{"formula": "tetragonal AlPt₄Ba₂Ge₃", "sg": "P-4m2", "xc": "ML-r2SCAN", "volume [Å³/atom]": 20.9}
{"formula": "Cu2MgGeSe4", "sg": "I-42m", "xc": "ML-r2SCAN", "hole Frohlich coupling": 0.302}